Machine-learned estimates follow: all values approximate what the named method would give, and none is a calculation or measurement. Some random noise has been added.

We consider the Co interstitial at the boundary between Si(001) and a film of AuCu (remark: an idealized interface), for which the estimated r2SCAN interface segregation energy is -1.0 eV.
Estimated r2SCAN puts the interfacial segregation energy for Mn at an interstitial site placed at the Ti2Ga3-on-Si(001) interface (remark: an idealized interface) at -2.53 eV.
Estimated r2SCAN dopant segregation energy (positive if the dopant prefers the semiconductor interior to every interface site) for the ZrIr3/Si(111) heterointerface hosting one Se atom in place of a host Si atom (remark: an idealized interface): -1.8 eV.
Within estimated r2SCAN, the bulk-to-interface segregation energy for an extra Ni atom between lattice sites at an interface site in the TiOs (relaxed from COD 1537945)/Si(111) stack (remark: an idealized interface) comes to -2.0 eV.
Estimated r2SCAN predicts the segregation energy for B at a site normally held by Si at the buried interface of VGe2-covered Si(110) (remark: an idealized interface) to be -1.1 eV.
Note on Ga on a host lattice site at the interface between MgIn (relaxed from COD 1538230) and Si(001) (remark: an idealized interface): interface segregation energy (lowest-energy interface site minus semiconductor bulk site) with estimated r2SCAN is about -0.9 eV.
